Estimated by a model fitted to DFT

Formula & Symmetry & Case & Method & Remark & Result \\
\hline
4H-silicon carbide & - & niobium–indium complex (NbC–InC) & surrogate hybrid DFT (HSE06) & - & pairing energy ((In$_{\mathrm{C}}$-Nb$_{\mathrm{C}}$)[+1] formed from In$_{\mathrm{C}}$[0] + Nb$_{\mathrm{C}}$[+1], positive = bound) 0.69 eV \\
o-hafnium oxide & No. 29 & fluorine–boron complex (FO–BHf) & estimated hybrid DFT (HSE06) & - & pairing energy ((B$_{\mathrm{Hf}}$-F$_{\mathrm{O}}$)[+2] formed from B$_{\mathrm{Hf}}$[+1] + F$_{\mathrm{O}}$[+1], positive = bound) 0.58 eV \\
m-zirconia & - & phosphorus–aluminum complex (PO–AlZr) & ML-estimated hybrid DFT (HSE06) & shallow levels aren't counted & (+4/+6) CTL above the VBM 1.38 eV \\
aluminum nitride (AlN) & - & titanium–manganese complex (TiAl–MnAl) & ML-estimated hybrid DFT (HSE06) & shallow levels aren't counted & (-1/0) CTL above the VBM 4.03 eV \\
wurtzite GaN & P63mc & interstitial Co next to interstitial F & estimated hybrid DFT (HSE06) & - & pairing energy ((Co$_{\mathrm{i}}$-F$_{\mathrm{i}}$)[0] formed from Co$_{\mathrm{i}}$[+1] + F$_{\mathrm{i}}$[-1], positive = bound) 0.9 eV \\
θ-alumina & - & vacancy–strontium complex (VAl–SrAl) & surrogate hybrid DFT (HSE06) & shallow levels aren't counted & (+1/+2) CTL above the VBM 0.48 eV \\